Estimated by a model fitted to DFT

Compound, Space group, Case, Method, Result
indium phosphide InP, -, sulfur-nitrogen pair (S_P–N_i), ML-estimated HSE, binding energy for S_P^{•} + N_i^{×} -> (S_P-N_i)^{•} (isolated defects minus complex) 0.03 eV
baddeleyite-type HfO2, -, silicon-cobalt pair (Si_Hf–Co_i), estimated HSE, binding energy for Si_Hf^{×} + Co_i^{•••} -> (Si_Hf-Co_i)^{•••} (isolated defects minus complex) 1.35 eV
wurtzite ZnO, P63mc, Fe on Zn's site next to interstitial Fe, estimated HSE, binding energy for Fe_Zn^{•} + Fe_i^{••} -> (Fe_Zn-Fe_i)^{•••} (isolated defects minus complex) -0.66 eV
4H-SiC, P63mc, Sn on Si's site next to interstitial Co, ML-estimated HSE, binding energy for neutral defects (isolated defects minus complex) 0.13 eV
cadmium telluride CdTe, -, tin-oxygen pair (Sn_Cd–O_i), ML-estimated HSE, binding energy for Fermi level in the middle of the gap (isolated defects minus complex) 0.17 eV
wurtzite GaN, P63mc, Lu on Ga's site next to interstitial Li, surrogate HSE, binding energy for neutral defects (isolated defects minus complex) 0.1 eV
low quartz (SiO2), -, copper-copper pair (Cu_i–Cu_i), ML-HSE, binding energy for Fermi level in the middle of the gap (isolated defects minus complex) -0.91 eV
beta-Si3N4, -, bromine-indium pair (Br_N–In_Si), estimated HSE, binding energy for Fermi level at the valence band maximum (isolated defects minus complex) 1.18 eV
monoclinic ordered Hf0.5Zr0.5O2, "Pc, No. 7", "aluminum-rhenium pair (Al_Hf–Re_Zr), alloy with ordered site occupancy", ML-HSE, binding energy for Al_Hf′ + Re_Zr′′ -> (Al_Hf-Re_Zr)′′′ (isolated defects minus complex) -0.09 eV
Si, -, lithium-nickel pair (Li_i–Ni_i), ML-estimated HSE, binding energy for Li_i^{•} + Ni_i^{×} -> (Li_i-Ni_i)^{•} (isolated defects minus complex) 0.08 eV
2H-WS2, -, iron-nitrogen pair (Fe_W–N_S), ML-HSE, binding energy for neutral defects (isolated defects minus complex) 0.1 eV
theta-Al2O3, -, boron-tantalum pair (B_Al–Ta_Al), ML-predicted HSE, binding energy for B_Al^{×} + Ta_Al^{×} -> (B_Al-Ta_Al)^{×} (isolated defects minus complex) 0.51 eV
zinc-blende GaAs, F-43m, Mg on Ga's site next to interstitial F, ML-predicted HSE, binding energy for Fermi level at the conduction band minimum (isolated defects minus complex) 0.01 eV
h-BN, -, carbon-manganese pair (C_B–Mn_B), ML-estimated HSE, binding energy for neutral defects (isolated defects minus complex) 2.27 eV
beta-Ga2O3, -, germanium-gallium pair (Ge_Ga–Ga_i), ML-predicted HSE, binding energy for Ge_Ga^{•} + Ga_i^{•} -> (Ge_Ga-Ga_i)^{••} (isolated defects minus complex) -0.15 eV
A-type La2O3, -, carbon-tantalum pair (C_O–Ta_La), ML-predicted HSE, binding energy for C_O^{×} + Ta_La^{••} -> (C_O-Ta_La)^{••} (isolated defects minus complex) 1.32 eV
aluminum nitride AlN, -, germanium-aluminum pair (Ge_Al–Al_i), ML-estimated HSE, binding energy for neutral defects (isolated defects minus complex) 3.32 eV
aluminum arsenide AlAs, -, copper-sodium pair (Cu_i–Na_i), ML-predicted HSE, binding energy for Cu_i′ + Na_i^{•} -> (Cu_i-Na_i)^{×} (isolated defects minus complex) 0.72 eV
Ge, -, bismuth-lithium pair (Bi_Ge–Li_i), surrogate HSE, binding energy for Bi_Ge^{•} + Li_i^{•} -> (Bi_Ge-Li_i)^{••} (isolated defects minus complex) -0.28 eV
magnesium oxide MgO, -, carbon-iron pair (C_Mg–Fe_Mg), estimated HSE, binding energy for Fermi level at the valence band maximum (isolated defects minus complex) -0.52 eV
monoclinic ZrO2, "P2_1/c, No. 14", arsenic-chromium pair (As_Zr–Cr_i), estimated HSE, binding energy for As_Zr^{•} + Cr_i^{•} -> (As_Zr-Cr_i)^{••} (isolated defects minus complex) 0.58 eV
rutile SnO2, -, arsenic-copper pair (As_Sn–Cu_Sn), ML-predicted HSE, binding energy for As_Sn^{•} + Cu_Sn′′ -> (As_Sn-Cu_Sn)′ (isolated defects minus complex) 1.29 eV
bixbyite In2O3, -, lanthanum-vacancy pair (La_In–V_In), ML-predicted HSE, binding energy for La_In^{×} + V_In^{•} -> (La_In-V_In)^{•} (isolated defects minus complex) 1 eV
2H-MoS2, P63/mmc, Fe on Mo's site next to Ge on Mo's site, ML-predicted HSE, binding energy for neutral defects (isolated defects minus complex) -0.08 eV